Estimates, from a fitted model

# ML-estimated band gap [electronvolts]; ML-estimated total thermal conductivity [W m⁻¹ K⁻¹]; ML-estimated volume per atom [Å³]; ML-estimated temperature of fusion [K]
LiSi2BiO6 | 4.23 2.0 12.5 1255
Sr2La4MnFe4O16 | 2.11 2.6 12.7 1914
Sr3NbCuNO5 | 1.92 1.4 14.2 1749
TmH1.8F1.2 (P-3c1, no. 165) | 4.41 3.2 10.2 1307
Nd0.97Ce0.03ScO3 | 5.45 3.2 13.0 2480
Al0.64In0.13B0.023Ga0.207N | 4.17 10 11.1 2126
Li6MoN4 | 2.86 5.4 10.0 1331
Mg2GeS0.12O3.88 | 5.70 5.7 11.1 2013